Estimates, from a fitted model

Columns: ML-estimated bandgap [electronvolts]; ML-estimated melting point T_m [kelvin]; ML-estimated Debye temperature [K]; ML-estimated thermal conductivity k [W/(cm K)]; ML-estimated bulk modulus [GPa]
Zn0.05Ba0.95Te: 3.02 1828 168 0.0235 32.6
Be2Cu2ZnSe2O2: 2.32 1407 317 0.0260 90
BiClSe: 1.52 804 149 0.0098 30.0
NaF0.2Cl0.8: 8.39 1037 332 0.0454 28.3
Cs1.9K0.1CoS2O8: 3.86 1012 287 0.0165 32.8
Ca2WO5: 3.91 1910 435 0.0252 105
SbI4Cl9Se: 1.84 369 118 0.0060 9.6
RbBa(BH4)3 [Pna21]: 6.53 702 261 0.0191 16.3
Na0.3Yb0.7S: 1.88 1808 279 0.0225 59
Cd0.97Mg0.03Se: 1.85 1445 182 0.0469 52
ZnHg1.8Sn0.2O4: 2.03 1008 215 0.0170 101
Hf3TiFe2W6O28: 2.11 1564 371 0.0227 122
K0.4Tl0.6SbTe2: 0.55 816 151 0.0064 27.7
Tb4TiSe2S2O4: 0.64 1895 304 0.0181 92
K3As6Si5: 1.56 1074 247 0.0361 27.6
Cs2Sb0.88Bi0.12AgBr6: 2.14 802 139 0.00368 22.9
Li2SiSnS4: 2.64 1116 299 0.0150 39.7
Sc2SeO2: 2.65 2139 484 0.070 128
N1.9C0.1: 7.01 117 146 0.0185 4.57
LaB(SbSe4)2: 1.37 955 168 0.0070 29.0
Cd4Si0.3Ge0.7Se6: 1.81 1217 187 0.0119 40.2
Bi2Se1.76Te1.24: 0.25 923 173 0.0103 41.5
PAuSeCl5C3O: 2.49 425 140 0.0118 9.7
InAg(TeO4)2: 2.54 1220 363 0.0389 117
SrCdGeS2Se2: 2.81 1192 226 0.0088 38.7
Gd4Rb4Ag9S12: 2.26 1264 201 0.0056 44.5
Na1.9Tl0.1ZnSn2S6: 2.83 907 211 0.0120 23.7
CdAg2SnTe4: 0.70 923 156 0.0103 38.5
Tl0.8In0.95Ge0.05Se2: 1.70 957 151 0.00474 24.2
RbTiVO5 [No. 33]: 2.47 1373 436 0.0185 75
K6GdB3O9: 4.92 1335 341 0.0155 50
CaLa2ZnO5: 4.73 1984 412 0.0209 119